# Estimates from a network trained on simulations for known or invented materials (not simulated directly)

We ran an ML model of a learned potential on glassy As16Se8Te76 and found that its density is 5.6 g/cm³.